Surrogate-model predictions

Task: estimate the ML-predicted HSE result for Cl on O's site next to Ga on Sr's site in tetragonal SrTiO3 (I4/mcm).
Answer: binding energy of the complex (Cl$_{\mathrm{O}}$ (q = +1) + Ga$_{\mathrm{Sr}}$ (q = +1) -> (Cl$_{\mathrm{O}}$-Ga$_{\mathrm{Sr}}$) (q = +2), energy released on pairing) 0.36 eV

Task: estimate the ML-predicted HSE result for the lutetium–nickel complex (Lu$_{\mathrm{Hf}}$–Ni$_{\mathrm{i}}$) in ferroelectric orthorhombic HfO$_{2}$.
Answer: binding energy of the complex (Lu$_{\mathrm{Hf}}$ (q = -1) + Ni$_{\mathrm{i}}$ (q = 0) -> (Lu$_{\mathrm{Hf}}$-Ni$_{\mathrm{i}}$) (q = -1), energy released on pairing) 0.21 eV

Q: What does ML-predicted HSE give for the zinc–manganese complex (Zn$_{\mathrm{Cu}}$–Mn$_{\mathrm{i}}$) in cuprite (Cu$_{2}$O)?
A: The binding energy of the complex (Zn$_{\mathrm{Cu}}$ (q = 0) + Mn$_{\mathrm{i}}$ (q = 0) -> (Zn$_{\mathrm{Cu}}$-Mn$_{\mathrm{i}}$) (q = 0), energy released on pairing) is 0.91 eV.

Q: What does ML-estimated HSE give for the oxygen–zirconium complex (O$_{\mathrm{F}}$–Zr$_{\mathrm{Ca}}$) in fluorite CaF$_{2}$?
A: The binding energy of the complex (O$_{\mathrm{F}}$ (q = -1) + Zr$_{\mathrm{Ca}}$ (q = +1) -> (O$_{\mathrm{F}}$-Zr$_{\mathrm{Ca}}$) (q = 0), energy released on pairing) is 1.12 eV.

Task: estimate the estimated HSE result for the nitrogen–zinc complex (N$_{\mathrm{O}}$–Zn$_{\mathrm{Si}}$) in quartz (O$_{2}$Si) (P3$_{2}$21, no. 154).
Answer: binding energy of the complex (neutral pair from neutral constituents, energy released on pairing) 2.73 eV

Q: What does estimated HSE give for tin on the silicon site adjacent to an interstitial vanadium atom in β-N$_{4}$Si$_{3}$?
A: The binding energy of the complex (Sn$_{\mathrm{Si}}$ (q = -2) + vanadium$_{\mathrm{i}}$ (q = -1) -> (Sn$_{\mathrm{Si}}$-vanadium$_{\mathrm{i}}$) (q = -3), energy released on pairing) is 0.32 eV.

Q: What does ML-HSE give for germanium on the indium site adjacent to an interstitial vanadium atom in bixbyite In$_{2}$O$_{3}$ (Ia-3, no. 206)?
A: The binding energy of the complex (Ge$_{\mathrm{In}}$ (q = +1) + vanadium$_{\mathrm{i}}$ (q = +1) -> (Ge$_{\mathrm{In}}$-vanadium$_{\mathrm{i}}$) (q = +2), energy released on pairing) is 0.1 eV.

Q: What does ML-HSE give for the tellurium–tellurium complex (Te$_{\mathrm{Ge}}$–Te$_{\mathrm{Ge}}$) in Ge-I?
A: The binding energy of the complex (neutral pair from neutral constituents, energy released on pairing) is -0.13 eV.